Surrogate-model predictions

1. baddeleyite-type HfO2, Mo_Hf-H_i pair: surrogate HSE06 (remark: shallow levels aren't counted) transition level for +3/+2 relative to the VBM 2.39 eV